Machine-learning estimates, not calculations

ML-estimated DFT-HSE06 gives the (Oᵢ + Mn_Ga) complex in wurtzite gallium nitride an Eb (p-type limit, EF = Ev, energy released on pairing) of 0.28 eV.
surrogate DFT-HSE06 gives Cl on O's site next to Se on O's site in beta-Ga2O3 in C2/m an Eb (Cl_O¹⁺ + Se_O²⁺ ⇌ (Cl_O–Se_O)³⁺, energy released on pairing) of -0.4 eV.